Estimated by a model fitted to DFT

We ran ML-predicted r2SCAN+rVV10 on a CuAl2 (101)/Ag2ZnSnS4 (110) stack (remark: this method failed a lab check: work of separation) and found that its ideal work of separation (W_sep) is 1.4 J/m2.
When Fm-3m NiSi2(111) on Pbcm PbO(100) is calculated with ML-predicted r2SCAN+rVV10 (remark: this method failed a lab check: work of separation), the ideal work of separation (W_sep) is 0.4 J/m2.
We ran ML-predicted r2SCAN+rVV10 on a TaGe2 (0001)/CuS2 (100) stack and found that its ideal work of separation (W_sep) is 1.7 J/m2.
When P4/nmm BaHfN2(001) on P4mm BaTiO3(100) is calculated with ML-predicted r2SCAN+rVV10, the ideal work of separation (W_sep) is 3 J/m2.
When a V6Si5 (010)/ZrRu (110) stack is calculated with ML-predicted r2SCAN+rVV10, the ideal work of separation (W_sep) is 4.2 J/m2.
When a P2O5 (100)/AlF3 (10-14) stack is calculated with ML-predicted r2SCAN+rVV10, the ideal work of separation (W_sep) is 0.8 J/m2.
When a ZrSi (111)/CuAl (10-1) stack is calculated with ML-predicted r2SCAN+rVV10, the ideal work of separation (W_sep) is 2.5 J/m2.
We ran ML-predicted r2SCAN+rVV10 on a Co2Al9 (101)/GaGeTe (0001) stack (remark: this method failed a lab check: work of separation) and found that its ideal work of separation (W_sep) is 0.6 J/m2.
We ran ML-predicted r2SCAN+rVV10 on I41md NbP(001) on P21/c Ba3As14(010) (remark: this method failed a lab check: work of separation) and found that its ideal work of separation (W_sep) is 2.1 J/m2.
When a Ba2Nb5O9 (001)/AlSb (100) stack is calculated with ML-predicted r2SCAN+rVV10 (remark: this method failed a lab check: work of separation), the ideal work of separation (W_sep) is 1.5 J/m2.
We ran ML-predicted r2SCAN+rVV10 on a CoAl (110)/NbIr (110) stack and found that its ideal work of separation (W_sep) is 5 J/m2.
We ran ML-predicted r2SCAN+rVV10 on P6/mmm AlB2(0001) on Pbam Ru5Si3(010) and found that its ideal work of separation (W_sep) is 4.3 J/m2.
When P42/nmc HfO2(101) on R-3m BaNiF6(11-20) is calculated with ML-predicted r2SCAN+rVV10, the ideal work of separation (W_sep) is 0.7 J/m2.
We ran ML-predicted r2SCAN+rVV10 on a BaSnO3 (100)/LiRhO2 (10-14) stack and found that its ideal work of separation (W_sep) is 2.8 J/m2.
When Fd-3m PrPt2(110) on P63/mcm Zr5Si3(10-10) is calculated with ML-predicted r2SCAN+rVV10, the ideal work of separation (W_sep) is 4.1 J/m2.
We ran ML-predicted r2SCAN+rVV10 on a ZrS3 (001)/tetragonal PbTiO3 (100) stack and found that its ideal work of separation (W_sep) is 0.4 J/m2.
We ran ML-predicted r2SCAN+rVV10 on a V (110)/Tc (10-10) stack and found that its ideal work of separation (W_sep) is 5.8 J/m2.
We ran ML-predicted r2SCAN+rVV10 on Pm-3m YZn(110) on P-62m SrP(10-10) (remark: this method failed a lab check: work of separation) and found that its ideal work of separation (W_sep) is 1.5 J/m2.
When Pb(111) on TiSi(210) (FeB structure) is calculated with ML-predicted r2SCAN+rVV10 (remark: this method has passed no lab check, and failed one on pairs that react), the separation work is 1.2 J/m2.
We ran ML-predicted r2SCAN+rVV10 on a WC (11-20)/FeAs2 (010) stack (remark: this method failed a lab check: work of separation) and found that its ideal work of separation (W_sep) is 3.7 J/m2.
When a MgAu (100)/PtS (101) stack is calculated with ML-predicted r2SCAN+rVV10 (remark: this method failed a lab check: work of separation), the ideal work of separation (W_sep) is 2.5 J/m2.
We ran ML-predicted r2SCAN+rVV10 on Pb(111) on LiTaO3(10−10) (lithium niobate structure) (remark: this method failed a lab check: a work of adhesion's change between two substrates) and found that its separation work is 0.5 J/m2.
We ran ML-predicted r2SCAN+rVV10 on a c-BN (100)/NdOCl (001) stack and found that its ideal work of separation (W_sep) is 0.4 J/m2.
When a NiSi2 (110)/TaRu (101) stack is calculated with ML-predicted r2SCAN+rVV10, the ideal work of separation (W_sep) is 4.3 J/m2.
We ran ML-predicted r2SCAN+rVV10 on P63/mmc RhTe(10-10) on Cmcm CaAg(001) and found that its ideal work of separation (W_sep) is 1.7 J/m2.
We ran ML-predicted r2SCAN+rVV10 on Pbam Ru5Si3(110) on P-4m2 AlInP2(100) [zincblende (110)] (remark: this method failed a lab check: work of separation) and found that its ideal work of separation (W_sep) is 3.1 J/m2.
When a ThN (100)/Cu2CdGeTe4 (110) stack is calculated with ML-predicted r2SCAN+rVV10 (remark: this method failed a lab check: work of separation), the ideal work of separation (W_sep) is 1.9 J/m2.
When Ce (001)/B-ended ScB2 (0001) is calculated with ML-predicted r2SCAN+rVV10 (remark: this method has passed no lab check, and failed one on pairs that react), the separation work is 5.1 J/m2.
We ran ML-predicted r2SCAN+rVV10 on P42/mnm ZnF2(100) on P212121 BeO2H2(001) and found that its ideal work of separation (W_sep) is 0.9 J/m2.
When a Pa (101)/TaSi2 (10-10) stack is calculated with ML-predicted r2SCAN+rVV10, the ideal work of separation (W_sep) is 4.2 J/m2.
We ran ML-predicted r2SCAN+rVV10 on Fd-3m Ge(111) on F-43m AlAs(111)B and found that its ideal work of separation (W_sep) is 1.6 J/m2.
We ran ML-predicted r2SCAN+rVV10 on a Cr2AlC (0001)/LaCuOSe (101) stack (remark: this method failed a lab check: work of separation) and found that its ideal work of separation (W_sep) is 2.2 J/m2.